Calculated results with some random noise added

According to approximate DFT-HSE06, the carbon-vacancy pair (C$_{\mathrm{O}}$–Va$_{\mathrm{O}}$) in α-Al$_2$O$_3$ (space group No. 167) (remark: C_O–v_O(+4) may not be converged) has a transition level above valence band (+4/+2) of 1.97 eV. According to approximate DFT-HSE06, Bi on Si's site next to Bi on Si's site in diamond cubic Si (space group Fd-3m) has a binding energy (positive if they attract) (between neutral defects) of -0.61 eV. According to approximate DFT-HSE06, N on O's site in hexagonal La2O3 (space group P-3m1) (remark: the host may rearrange around N_O(+5); N_O(+5) may not be converged; N_O(+4) may not be converged) has a transition level above valence band (+5/+4) of 1.45 eV. At the approximate DFT-HSE06 level, the fluorine-phosphorus pair (F$_{\mathrm{O}}$–P$_{\mathrm{Ge}}$) in α-quartz GeO$_2$ (space group No. 152) (remark: F_O–P_Ge(0) has rearranged away from the named sites) shows a binding energy (positive if they attract) (F_O(-1) + P_Ge(+1) → F_O–P_Ge(0)) of 0.33 eV. At the approximate DFT-r2SCAN level, oxygen-vacancy-assisted migration of oxygen-site fluorine in SnO (space group No. 129) (tetragonal, 1+ charge state) shows a migration barrier (within the (0 0 1) plane) of 1.6 eV. According to approximate DFT-HSE06, Sb migration by the interstitial mechanism in YF3 (space group Pnma) (orthorhombic, charge +3) has a migration barrier (along [0 1 0]) of 1.31 eV. According to approximate DFT-HSE06, a vacancy of Si next to interstitial H in HfSiO4 (space group I41/amd) (remark: the host may rearrange around v_Si–H_i(+1); v_Si(0) can rearrange into a lower defect; v_Si can rearrange into a lower defect) has a binding energy (positive if they attract) (v_Si(0) + H_i(+1) → v_Si–H_i(+1)) of 2.31 eV. According to approximate DFT-HSE06, the boron-vacancy pair (B$_{\mathrm{Ga}}$–Va$_{\mathrm{N}}$) in wurtzite GaN has a binding energy (positive if they attract) (B_Ga(0) + v_N(+1) → B_Ga–v_N(+1)) of 1.02 eV.